1. YCl$_2$ (0001) in P6$_3$/mmc: ML-r2SCAN+D4 ionization energy 4.36 eV
2. LiAg2PO4 in I-4: ML-r2SCAN meta-GGA electron effective mass 0.48 electron masses
3. Nd$_2$Cd$_6$S$_9$ (10$\bar{1}$3) in P$\bar{3}$1m: ML-r2SCAN+rVV10 surface energy 0.67 J/m²
4. Pt$_2$GeO$_6$ in Pmn2$_1$: ML-r2SCAN, quasi-harmonic to first order mean linear thermal expansion at 300 K by r2SCAN 4.5 10⁻⁶/K
5. Cu$_3$CdNi$_4$P$_{16}$O$_{48}$ in C2: ML-HSE06 hybrid DFT formation energy -2.04 eV per atom
6. amorphous La0.8B0.2O1.5 on GaN: ML-r2SCAN with hybrid band edges (remark: a learned potential made the glass; this method failed a lab check) electron barrier 2.00 eV
7. Mg(0001)/1L Sb$_2$Te$_3$ junction: ML-r2SCAN+rVV10 with HSE06 band edges (remark: this method failed a lab check) electron barrier -0.42 eV
8. Y$_5$Bi$_4$Se in I4/m: ML-r2SCAN meta-GGA shear modulus 39.0 GPa